Neural-network predictions for known or invented materials:

TiTa2O7 (space group Cmmm) was studied in ML-r2SCAN+U, where its ε∞ equals 5.51.
Within ML-r2SCAN and r2SCAN+rVV10, Sb2Se2S (space group R-3m) is found to have an ε∞ of 21.0.